Estimated by a model fitted to DFT

- PtSi(101)/NiAl(110) stack: estimated r²SCAN+rVV10 work of separation per unit area 2.92 J m-2